According to ML-r²SCAN, SnF2 [Pbcn] has a vibrational free energy (200 K) of 8 meV/atom.

At the ML-r²SCAN level, orthorhombic LaPO$_3$ [Ibca] shows a vibrational free energy (200 K) of 58 meV/atom.